According to ML-HSE06 hybrid DFT, SnCaF4 (P-1) has a below-bandgap Fresnel reflectance of 0.0670.

At the ML-r2SCAN+U shifted to the HSE06 gap level, MnSnSr3O6 (P21/c) shows a long-wavelength index of refraction of 1.90.

According to ML-r2SCAN+rVV10, against HSE06's band edges, a Cl interstitial in lead selenide (PbSe) (Cmcm) has a deepest defect level measured from the nearest band edge of 0.325 eV.

At the ML-r2SCAN+rVV10 level, Cu6NaKS4 (P-3m1) shows a V/N of 19.4 Å³/atom.